Surrogate-model predictions for real and hypothetical materials (not simulated directly).

Calculations on Fe3SiIr2 (Cmmm) with ML-r2SCAN meta-GGA yield an interband ε2 (5 eV) of 8.8.

Calculations on intermetallic TaCuPt₄ (Immm) with ML-r2SCAN meta-GGA yield an interband ε2 (5 eV) of 9.0.

With ML-r2SCAN meta-GGA, we obtain for Ba3Sr2Ag10Pt15 (R-3c) an interband ε2 (5 eV) of 4.93.

With ML-r2SCAN meta-GGA, we obtain for Ba₂Pt₆AuGe (barium platinum gold germanide) (R3̄m) an interband ε2 (5 eV) of 5.28.